Machine-learning estimates, not calculations

Within ML-estimated HSE06, a Ni interstitial beside Ba on the Hf site in o-HfO2 (Pca21) is found to have an energy gain upon Ba_Hf(0) + Ni_i(+2) → Ba_Hf–Ni_i(+2) of 1.24 eV.

As migration by the interstitial mechanism in Al2O3 (R-3c) (corundum, charge +1) was studied in surrogate r2SCAN, where its energy barrier for diffusion (excluding formation) equals 2.15 eV.